Surrogate-model predictions for possibly hypothetical materials

amorphous Sr0.81Al0.19O0.548N0.365
functional: ML-r2SCAN+rVV10
remark: a learned potential made the glass
energy of formation ΔEf: -2.10 eV per atom